# ML estimates for materials that may not exist (not simulated directly)

[ML-r2SCAN] Pb8Sn5Tl in R-3m, #166: estimated Eg = 0.0 eV
[an ML model of the study of adsorption in HSE06 (starting from r²SCAN+rVV10's structures)] Pd5Rh2S2 in Cmce, #64, (100) face: ΔE_C* (HSE06) = 2.5 eV
[ML-r²SCAN+rVV10] amorphous Hf55Ni45 oxide (remark: a learned potential made the glass): mass per unit volume = 8.5 g/cm3
[an ML model of the study of adsorption in HSE06+D4 (starting from r²SCAN+rVV10's structures)] PtAl3 in Pnma, (110) surface: S adsorption energy (HSE06+D4) = -2.1 eV
[ML-r2SCAN] InPt5Se in P4/mmm, #123, (110) face: surface energy γ = 1.0 J/m^2
[an ML model of a learned potential] glassy As21Sb25Te15S39: density (d) = 4.4 g/cm3
[ML-r²SCAN with hybrid band edges] amorphous Hf0.9Ga0.1O1.95 on GaN (remark: a learned potential made the glass; this method failed a lab check): conduction band offset (CBO, barrier for electrons) = 1.8 eV
[ML-r²SCAN with HSE06's shift] glassy Si14Sb45S41 (remark: a learned potential made the glass; this method failed a lab check): estimated Tauc bandgap Eg = 0.8 eV
[ML-r²SCAN+rVV10 with HSE06 band edges] CaHCl (001) grown on Cu2ZnSiS4 (010): ΔEv (CaHCl relative to Cu2ZnSiS4) = -1.4 eV
[an ML model of the study of adsorption in HSE06+D4 (starting from r²SCAN's structures)] zinc metatitanate in R-3, #148, (0001) face: OH adsorption energy (HSE06+D4) = 2.3 eV
[ML-r²SCAN with HSE06's shift] amorphous Si58Mg31K11 oxide (remark: a learned potential made the glass; this method failed a lab check): estimated Tauc bandgap Eg = 6.0 eV
[ML-r²SCAN+rVV10] C8H16Ba2O14 in P-1, #2: electron band mass = 5 m₀
[ML-r²SCAN+rVV10] amorphous Al18Te30S16Se36 (remark: a learned potential made the glass): modulus of elasticity in tension = 22 GPa
[ML-HSE06] chalcopyrite magnesium germanium phosphide, Li substitutional on Mg (remark: further charges may be stable): transition level ε(−1/0) measured from the VBM = 0.1 eV
[ML-HSE06] AgBaS3Y in Cmcm, #63, (010) face, from the bulk band edges: E_vac − E_VBM = 3.3 eV
[ML-r²SCAN+D4] C2HfSc2 in P-3m1, #164: bulk elastic modulus = 116 GPa
[ML-r2SCAN] CaSn9Y2 in P4/mmm, #123: E_form = -0.4 eV atom⁻¹
[ML-HSE06] Ba2S3Sn in Pnma, #62: estimated Eg = 2.1 eV
[ML-r²SCAN+rVV10] film of Ru (0001) on HgCdO2 (100) (remark: this method failed a lab check): interfacial work of separation = 2.1 J/m^2
[ML-r2SCAN] As2Cu5Ge3Pt10 in P-4, #81, (110) face: electron work function = 4.9 eV
[ML-r2SCAN] Ca2Cu2Si3 in Cmcm, #63: room-temperature resistivity = 26 uOhm cm
[an ML model of the study of adsorption in HSE06 (starting from r²SCAN's structures)] Bi3Gd5 in P6_3/mcm, #193, (10-10) face: ΔE_Cl* (HSE06) = -3.0 eV
[ML-r2SCAN] a-SiO2/a-HfO2 interface with W–P oxide interlayer (cation ratio 75:25) (remark: a learned potential made the glass; this method failed a lab check; the HfO2 is largely crystalline): change in threshold voltage = -0.27 V
[ML-r2SCAN] interface between crystalline Ni3Nb and Al2O3 (remark: a learned potential made the glass; this method failed a lab check): effective work function (EWF) = 4.4 eV
[ML-r²SCAN+rVV10] Cd10Nd4S21Zn5 in Pmc2_1, #26: hole eff. mass = 1.5 m₀
[ML-r2SCAN] Ge3HfY6Zr in Pm, #6: shear modulus μ = 42 GPa
[ML-r²SCAN with HSE06 band edges] calcium molybdate in I4_1/a, #88, Ho substitutional on Ca, Δμ at the growth limit of lowest defect ΔHf (remark: further charges may be stable): defect formation energy E^f for a mid-gap Fermi level = -1.2 eV
[ML-r²SCAN+rVV10] two-layer CuSe (remark: this method failed a lab check): work of adhesion = 0.37 J/m^2
[ML-r²SCAN with hybrid band edges] N2O5/GaN gate stack (remark: a learned potential made the glass; this method failed a lab check): conduction band offset (CBO, barrier for electrons) = 2.7 eV
[ML-r2SCAN] interface between Ta3Sn and ZrO2 (remark: a learned potential made the glass): unrelaxed work of separation = 1.4 J/m^2
[ML-r²SCAN+rVV10] Fm-3m ZrN(100) on I-42m Zr3GeO8(001) (remark: this method failed a lab check): interfacial work of separation = 2.0 J/m^2
[ML-r²SCAN+rVV10 with HSE06 band edges] Au (111) on a KCl (001) substrate: Schottky barrier height for electrons = 3.8 eV